Approximate values: calculated results with some random noise added.

Modelling diffusion of the N_O-Vac_O complex in corundum alumina (1+ charge state) with approximate HSE06, one finds that the highest transition state energy for dopant hopping is about 1.76 eV.
[approximate HSE06] The Em (3D) for Sb hopping between interstitial positions in zinc-blende ZnSe (1+ charge state) is 0.78 eV.
If approximate HSE06 is used for a defect pair of In at the Ga position and In at the Ga position in cubic gallium arsenide, the resulting Eb (neutral defects, > 0 is attractive) is -0.2 eV.
For diffusion of the Ge_Ni-Vac_Ni complex in fluorite-type nickel disilicide (remark: In r2SCAN the search met a form with two or more host atoms on other elements' sites, 3.1 eV under the path's top), the highest transition state energy for dopant hopping expected from approximate r²SCAN is 0.39 eV.
The approximate PBE0 result for the Eb (Al_Hf^× + Ta_Hf^• -> (Al_Hf-Ta_Hf)^•, > 0 is attractive) of a defect pair of Al at the Hf position and Ta at the Hf position in monoclinic hafnium oxide (#14) is about 0.2 eV.
